Estimates for ideal, clean interfaces

surrogate r²SCAN+rVV10 gives monoclinic niobium diarsenide (10-1) with a tetragonal titanium aluminide (101) overlayer a work of separation per unit area of 2.4 J/m^2.